Neural-network predictions for possibly hypothetical materials (not first-principles results)

ML-r²SCAN gives the NbCrN–Ga2AsP(001) interface an interfacial energy per unit area (γ_int) of 0.47 J m-2.